A fitted model's guesses for possibly hypothetical materials (not first-principles results)

[ML-r2SCAN+rVV10] Ca₂AgAl₆(312̄) surface (C2/m): work function φ = 3.85 eV
[ML-r²SCAN] KPrPdSeS₂ (P2₁/m) (remark: without LO-TO splitting): highest Γ-point phonon frequency = 328 cm-1